Formula  Symmetry  Functional  r2SCAN band gap without spin-orbit coupling [eV]
Zn₃FeB₆O₁₃  Cm  ML-r2SCAN  1.96
sodium metasilicate (Na₂SiO₃)  C2/c  ML-r2SCAN  4.76